# Surrogate-model predictions for possibly hypothetical materials (not simulated directly)

CsK3Ca2H2Br6 (Pbam) | ML-hybrid DFT (HSE06) | electronic permittivity 2.75
CoNbF6 (I4/mmm) | ML-hybrid DFT (HSE06) | electronic permittivity 2.21
LiBaB9O15 (R3c) | ML-DFT (r2SCAN) | electronic permittivity 2.38
BaY2O4 (Pnma) | ML-DFT (r2SCAN) | electronic permittivity by r2SCAN 3.99
Na4Bi2O5 (P-1) | ML-hybrid DFT (HSE06) | electronic permittivity 3.59
Na2Pd(SO4)2 (P-1) | ML-DFT (r2SCAN) | electronic permittivity 2.63
Ac2GeO4 (Ama2) | ML-hybrid DFT (HSE06) | electronic permittivity 4.16
Ti6Tl2Ga3Sb5O32 (Pmm2) | ML-DFT (r2SCAN) | electronic permittivity 5.10
Rb2CdCl3F (C2/c) | ML-r2SCAN and r2SCAN+rVV10 | electronic permittivity 2.60
Mg4(BH4)(BO3)2F (P2) | ML-DFT (r2SCAN) | electronic permittivity 2.30
Ru2TeO6 (P42nm) | ML-r2SCANh | electronic permittivity 9.4
Ge5SeS4 (R3m) | ML-hybrid DFT (HSE06) | electronic permittivity 12.6
SiAs2O7 (P21/c) | ML-hybrid DFT (HSE06) | electronic permittivity 2.85
Ba3ZrNbSbO10 (P4/nmm) | ML-DFT (r2SCAN) | electronic permittivity by r2SCAN 4.56
SrYAgF6 (P-31c) | ML-hybrid DFT (HSE06) | electronic permittivity 2.10
Cs2SbTe4 (C2/m) | ML-hybrid DFT (HSE06) | electronic permittivity 7.67
SnSi23O48 (Cmmm) | ML-DFT (r2SCAN) | electronic permittivity 3.32
C19H15N3O2 (P-1) | ML-hybrid DFT (HSE06) | electronic permittivity 3.12
MnSi4N5 (P1) | ML-DFT (r2SCAN) | electronic permittivity 7.19
BaLa2Se4 (I-42d) | ML-DFT (r2SCAN) | electronic permittivity by r2SCAN 7.35
CuGeO3 (copper metagermanate) (P-1) | ML-HSE06, on the structure from r2SCAN | electronic permittivity in HSE06 3.74
NaFeAlH6 (F-43m) | ML-hybrid DFT (HSE06) | electronic permittivity 4.25
LaVO4 (lanthanum orthovanadate) (I41/amd) | ML-r2SCANh | electronic permittivity 3.69
Sc3InO6 (P1) | ML-DFT (r2SCAN) | electronic permittivity by r2SCAN 4.30